Estimated by a model fitted to DFT

[estimated HSE06] β-SiC, substitutional phosphorus impurity at the carbon site complexed with a substitutional zirconium impurity at the carbon site (remark: shallow levels aren't counted): (+3/+2) level relative to the valence band maximum = 0.45 eV
[ML-HSE06] α-Al₂O₃ (space group R-3c), substitutional iron impurity at the aluminum site complexed with a substitutional niobium impurity at the aluminum site (remark: shallow levels aren't counted): (-1/-2) level relative to the valence band maximum = 7.15 eV
[estimated HSE06] alpha-SnO, substitutional molybdenum impurity at the tin site complexed with hydrogen in an interstitial position (remark: shallow levels aren't counted): (+3/+2) level relative to the valence band maximum = 0.11 eV
[ML-predicted HSE06] anatase TiO₂, substitutional molybdenum impurity at the titanium site complexed with a substitutional zirconium impurity at the titanium site (remark: shallow levels aren't counted): (+2/+1) level relative to the valence band maximum = 2.9 eV
[ML-estimated HSE06] zincblende InP, substitutional fluorine impurity at the phosphorus site complexed with a substitutional magnesium impurity at the indium site (remark: shallow levels aren't counted): (0/-1) level relative to the valence band maximum = 1.24 eV
[ML-estimated HSE06] CuAu-I ordered InGaAs₂, substitutional niobium impurity at the gallium site complexed with nitrogen in an interstitial position, ordered alloy phase (remark: shallow levels aren't counted): (+1/0) level relative to the valence band maximum = 0.6 eV
[ML-HSE06] zinc-blende GaAs (space group F-43m), vacancy of Ga next to interstitial Ni (remark: shallow levels aren't counted): (-2/-3) level relative to the valence band maximum = 1.2 eV
[surrogate HSE06] monoclinic HfO₂, substitutional silicon impurity at the hafnium site complexed with lithium in an interstitial position (remark: shallow levels aren't counted): (0/-1) level relative to the valence band maximum = 4.63 eV
[surrogate HSE06] alpha-quartz SiO₂, substitutional boron impurity at the silicon site complexed with copper in an interstitial position (remark: shallow levels aren't counted): (+1/0) level relative to the valence band maximum = 2.74 eV
[ML-predicted HSE06] β-Si₃N₄, substitutional iron impurity at the silicon site complexed with hydrogen in an interstitial position (remark: shallow levels aren't counted): (-1/-3) level relative to the valence band maximum = 4.65 eV
[ML-predicted HSE06] 2H-WSe2 (space group P63/mmc), Mg on W's site next to P on Se's site (remark: shallow levels aren't counted): (-2/-3) level relative to the valence band maximum = 1.33 eV
[estimated HSE06] hexagonal GeO₂, substitutional chlorine impurity at the oxygen site complexed with a substitutional zirconium impurity at the germanium site (remark: shallow levels aren't counted): (+1/0) level relative to the valence band maximum = 5.11 eV
[ML-predicted HSE06] monoclinic Ga₂O₃, substitutional carbon impurity at the gallium site complexed with an oxygen self-interstitial (remark: shallow levels aren't counted): (+3/+2) level relative to the valence band maximum = 0.57 eV
[surrogate HSE06] BN (space group F-43m), substitutional indium impurity at the boron site complexed with a substitutional silicon impurity at the boron site (remark: shallow levels aren't counted): (+1/-1) level relative to the valence band maximum = 5.26 eV
[ML-HSE06] wurtzite ZnO (space group P6₃mc), substitutional nitrogen impurity at the oxygen site complexed with a substitutional strontium impurity at the zinc site (remark: shallow levels aren't counted): (+4/+3) level relative to the valence band maximum = 0.05 eV
[estimated HSE06] baddeleyite (ZrO₂), substitutional indium impurity at the zirconium site complexed with a substitutional tungsten impurity at the zirconium site (remark: shallow levels aren't counted): (0/-1) level relative to the valence band maximum = 3.74 eV
[ML-HSE06] ZrSiO₄ (space group I4₁/amd), substitutional fluorine impurity at the oxygen site complexed with a substitutional lithium impurity at the zirconium site (remark: shallow levels aren't counted): (0/-2) level relative to the valence band maximum = 1.39 eV
[estimated HSE06] wurtzite AlN, substitutional manganese impurity at the aluminum site complexed with a substitutional oxygen impurity at the nitrogen site (remark: shallow levels aren't counted): (0/-1) level relative to the valence band maximum = 5.43 eV
[ML-estimated HSE06] HfZrO4 (space group Pc), Cd on Zr's site next to a vacancy of Hf, an ordered alloy (remark: shallow levels aren't counted): (-4/-6) level relative to the valence band maximum = 2.3 eV
[ML-predicted HSE06] tungstenite (WS₂) (space group P6₃/mmc), substitutional potassium impurity at the tungsten site complexed with a substitutional tellurium impurity at the sulfur site (remark: shallow levels aren't counted): (0/-1) level relative to the valence band maximum = 0.35 eV
[ML-predicted HSE06] 2H-MoS₂ (space group P6₃/mmc), substitutional sodium impurity at the molybdenum site complexed with a substitutional zinc impurity at the molybdenum site (remark: shallow levels aren't counted): (-2/-3) level relative to the valence band maximum = 1.17 eV
[estimated HSE06] wurtzite GaN (space group P6₃mc), substitutional bromine impurity at the nitrogen site complexed with a gallium self-interstitial (remark: shallow levels aren't counted): (+3/+1) level relative to the valence band maximum = 2.22 eV
[ML-estimated HSE06] MgO (space group Fm-3m), substitutional iron impurity at the magnesium site complexed with a substitutional tin impurity at the magnesium site (remark: shallow levels aren't counted): (0/-1) level relative to the valence band maximum = 5.91 eV
[estimated HSE06] bixbyite In₂O₃, substitutional carbon impurity at the oxygen site complexed with iron in an interstitial position (remark: shallow levels aren't counted): (+6/+4) level relative to the valence band maximum = 1.19 eV
[ML-predicted HSE06] InGaZnO₄ (space group P2/m), substitutional tin impurity at the indium site complexed with nitrogen in an interstitial position, ordered alloy phase (remark: shallow levels aren't counted): (+3/+2) level relative to the valence band maximum = 0.7 eV
[ML-HSE06] cubic BAs (space group F-43m), substitutional lithium impurity at the boron site complexed with a substitutional titanium impurity at the boron site (remark: shallow levels aren't counted): (+1/0) level relative to the valence band maximum = 0.19 eV
[estimated HSE06] hexagonal La₂O₃ (space group P-3m1), substitutional carbon impurity at the oxygen site complexed with a substitutional hafnium impurity at the lanthanum site (remark: shallow levels aren't counted): (0/-1) level relative to the valence band maximum = 3.36 eV
[surrogate HSE06] zircon-type HfSiO₄, substitutional tin impurity at the hafnium site complexed with a substitutional zirconium impurity at the hafnium site (remark: shallow levels aren't counted): (-2/-3) level relative to the valence band maximum = 6.65 eV
[ML-predicted HSE06] 3C-GaP, substitutional iron impurity at the gallium site complexed with a substitutional selenium impurity at the phosphorus site (remark: shallow levels aren't counted): (+1/0) level relative to the valence band maximum = 0.3 eV
[surrogate HSE06] diamond cubic Si (space group Fd-3m), iron in an interstitial position complexed with oxygen in an interstitial position (remark: shallow levels aren't counted): (+1/0) level relative to the valence band maximum = 0.75 eV
[ML-estimated HSE06] C-type Sc₂O₃, substitutional titanium impurity at the scandium site complexed with copper in an interstitial position (remark: shallow levels aren't counted): (+1/0) level relative to the valence band maximum = 4.43 eV
[ML-HSE06] Cu₂O (space group Pn-3m), substitutional iodine impurity at the oxygen site complexed with a substitutional molybdenum impurity at the copper site (remark: shallow levels aren't counted): (+1/0) level relative to the valence band maximum = 0.71 eV